Machine-learning estimates, not calculations

Within estimated HSE06, Mg on Hf's site next to S on O's site in HfO2 [Pca21] (remark: shallow levels aren't counted) is found to have a (+2/0) level relative to the valence band maximum of 2.15 eV.